{"compound": "Ba2SrFe3Si3", "space_group": "P4/mmm", "method": "ML-HSE06", "estimated bandgap energy [eV]": 0.00}
{"compound": "ZnMoN2", "space_group": "R3m", "method": "ML-HSE06", "estimated bandgap energy [eV]": 0.84}
{"compound": "LuZr6Cl14", "space_group": "Cmce", "method": "ML-HSE06", "estimated bandgap energy [eV]": 1.00}
{"compound": "Ti2TcO6", "space_group": "Imm2", "method": "ML-HSE06", "estimated bandgap energy [eV]": 2.21}
{"compound": "MgMo2N2O2", "space_group": "P-3m1", "method": "ML-HSE06", "estimated bandgap energy [eV]": 1.40}
{"compound": "In4Si33C36", "space_group": "P3m1", "method": "ML-DD-r²SCANH", "estimated bandgap energy [eV]": 2.47}
{"compound": "SmSc5Sb5S2", "space_group": "P4/nmm", "method": "ML-HSE06", "remark": "4f levels left out", "estimated bandgap energy [eV]": 0.00}
{"compound": "C6H6N4O3Pb", "space_group": "P-1", "method": "ML-HSE06", "estimated bandgap energy [eV]": 3.83}
{"compound": "La2PdGe", "space_group": "R3m", "method": "ML-HSE06", "estimated bandgap energy [eV]": 0.00}
{"compound": "Hf3TaGaSnO12", "space_group": "P-1", "method": "ML-HSE06", "estimated bandgap energy [eV]": 5.08}
{"compound": "SrSbH", "space_group": "R3m", "method": "ML-HSE06", "estimated bandgap energy [eV]": 0.85}
{"compound": "BaSiWO6", "space_group": "P312", "method": "ML-HSE06", "estimated bandgap energy [eV]": 3.96}